Rough figures, taken from calculations and perturbed at random

- alpha-Al2O3 (R-3c), empty O lattice site paired with substitutional Si on the Al site at nearest-neighbour distance: approximate HSE06 (remark: Si_Al–v_O can rearrange into a lower defect) binding energy (positive if they attract) (Si_Al(-1) + v_O(0) → Si_Al–v_O(-1)) 1.82 eV
- A-type La2O3, Ge_La-Y_La complex: approximate HSE06 binding energy in the neutral charge state 0.2 eV
- Ga2O3, interstitially diffusing Pd [+2], β-phase: approximate HSE06 migration barrier (along [0 1 0]) 0.94 eV
- monoclinic ZrO2, Ti on the Zr sublattice directly beside Hf occupying one Zr site: approximate HSE06 charge-conserving binding energy for Hf_Zr(0) + Ti_Zr(-1) → Hf_Zr–Ti_Zr(-1) -0.38 eV
- HfZrO4, +3 state of La atom at an interstitial site, ordered ferroelectric: approximate r2SCAN (remark: r2SCAN's barrier changed by -0.43 eV from the smaller supercell to the larger, so it may not be converged in the cell's size; In r2SCAN a form with the displaced host atom further from the guest, or the host further rearranged, lies up to 0.4 eV below the lowest compact form; The r2SCAN search in 96 sites also met a path whose top is at only about 2.9 eV; The lowest form's or the saddle's largest moves, in the smaller cell and then in HSE06, add up to over 0.8 Å, so HSE06's value is less sure) hopping barrier for long-range diffusion (along [0 0 1]) 3.05 eV
- β-Si3N4, Ti substituting for Si: approximate HSE06 0/-1 ionization level above the VBM 3.36 eV
- wurtzite GaN (P63mc), complex of carbon at a gallium site and oxygen replacing a nitrogen atom: approximate HSE06 pair binding energy for a Fermi level at the valence band's top 0.14 eV
- zinc-blende GaAs (F-43m), Ga substituting for As directly beside Mg substituting for Ga: approximate HSE06 location of ε(+3/0) above the valence band edge -0.25 eV
- wurtzite AlN, titanium atom occupying an aluminum site next to a Zr_Al substitution: approximate HSE06 pair binding energy at total charge -1 1.18 eV
- In0.5Ga0.5As, with In and Ga in alternate (001) planes (the real alloy is mostly random), single Te atom replacing As immediately neighbouring a vacancy on the In sublattice: approximate HSE06 (remark: v_In can rearrange into a lower defect) association energy for Te_As(+1) + v_In(-2) + e⁻ → Te_As–v_In(-2) 1.19 eV
- 2H-MoS2 (P63/mmc), F on the S sublattice and the Se-on-S substitution side by side: approximate HSE06 (remark: F_S–Se_S(0) has its parts in two layers) ε(+1/0) measured down from the conduction band edge 0.67 eV
- zinc-blende InP, H at an interstitial site and the O-on-P substitution on neighbouring sites: approximate HSE06 (remark: O_P–H_i(0) has rearranged away from the named sites) energy lowering upon pairing, O_P(0) + H_i(+1) + e⁻ → O_P–H_i(0) 1.61 eV